Machine-learning estimates for real and hypothetical materials (not calculations):

crystal, symmetry, system, functional, remark, (0/1-) acceptor level above the valence band [eV]
GdAuO3, Pna21, N on O's site, ML-HSE, further charges may be stable, 2.10
BaLiCaAgSb2Se6, P-1, Sb on Ba's site, ML-HSE, further charges may be stable, 0.99
AgGaO2, R-3m, W on Ga's site, ML-r2SCAN with HSE06 band edges, further charges may be stable, 2.43
trigonal AlSiSe3, "P-31m, No. 162", Se-site I, ML-r2SCAN+rVV10 with HSE06 band edges, further charges may be stable, 2.13
Ge2SiO6, C2/c, Sb on Ge's site, ML-DD-RSH-CAM, further charges may be stable, 5.88
hexagonal MoS2, "P63/mmc, No. 194", S-site F, ML-HSE, further charges may be stable, 1.40
triclinic Fe3Al2Si3, "P-1, No. 2", Fe-site Ru, ML-DD-RSH-CAM, further charges may be stable, 0.55
tetragonal ZnGa2SnP4, "P-42m, No. 111", Ga on the Zn site, ML-HSE, further charges may be stable, 1.85